| Compound | Theory | Unrelaxed work of separation [J/m²] |
|---|---|---|
| 1L-ZrNCl in contact with TaN(100) | ML-r²SCAN+rVV10 | 1.36 |
| monolayer HfSe2 on Ta2Se | ML-r²SCAN+rVV10 | 0.38 |
| 1L-α-In2Se3 (octahedral In down) in contact with NbC(100) | ML-r²SCAN+rVV10 | 0.87 |
| 1L-MoS2 in contact with WSi2(110) | ML-r²SCAN+rVV10 | 0.95 |